Machine-learning estimates, not calculations

We ran ML-predicted hybrid DFT (HSE06) on an As_O-O_i pair in monoclinic HfO2 (#14) and found that its E_bind for neutral pair from neutral constituents (positive = bound) is 2.71 eV.
When a Si_As-F_i pair in zincblende GaAs (#216) is calculated with ML-predicted hybrid DFT (HSE06), the E_bind for neutral pair from neutral constituents (positive = bound) is 1.25 eV.